Machine-learning estimates, not calculations

ML-HSE06 gives In on the Hf site next to interstitial Be in ferroelectric orthorhombic HfO2 a neutral complex dissociation energy of 3.52 eV.

estimated r2SCAN predicts that vacancy-assisted In on C sites (with V_C) in charge state -1 in 3C-SiC has a hopping barrier for long-range diffusion of 5.6 eV.

surrogate HSE06 predicts that a nearest-neighbor pair of a H interstitial and substitutional Re on the Ga sublattice in zinc-blende GaSb has a binding energy for all-neutral constituents of 0.87 eV.

ML-predicted r2SCAN predicts that diffusing B interstitials in charge state +1 in HfZrO4 (Pc) (ordered ferroelectric) has a rate-limiting migration barrier of 1.26 eV.

surrogate HSE06 predicts that a complex of a Ca_Y substitution and substitutional Li on the Y sublattice in cubic Y2O3 (remark: shallow levels aren't counted) has a 0/-1 thermodynamic level (from VBM) of 1.07 eV.

ML-HSE06 predicts that Ta on the Si site beside a Nb atom occupying a Si site in zircon-type HfSiO4 has a binding energy (positive if they attract) (Fermi level at the conduction band's bottom) of 0.01 eV.

ML-predicted HSE06 gives C on the Ge sublattice and substitutional I on the O site side by side in hexagonal GeO2 a charge-neutral pair binding energy of 1.56 eV.

ML-HSE06 hybrid DFT gives a pair made of germanium at a substitutional site and the vanadium interstitial in diamond (carbon) (remark: shallow levels aren't counted) a transition level above valence band (0/-1) of 4.43 eV.

ML-estimated HSE06 predicts that Ti on Si's site next to interstitial Li in β-Si3N4 (P63/m) (remark: shallow levels aren't counted) has a transition level above valence band (+1/0) of 2.78 eV.

surrogate HSE06 gives Ag on Si's site next to Al on Si's site in zinc-blende SiGe (an ordered alloy) a neutral binding energy of 0.29 eV.

ML-predicted HSE06 gives Ga on P's site next to Se on P's site in zinc-blende InP (F-43m) a complex binding energy, Ga_P(-1) + Se_P(+1) → Ga_P–Se_P(0) of 0.34 eV.

ML-HSE06 predicts that a complex of an extra C atom between lattice sites and Mg occupying one Ga site at nearest-neighbour separation in zinc-blende GaAs (F-43m) (remark: shallow levels aren't counted) has a transition level above valence band (+1/0) of 0.38 eV.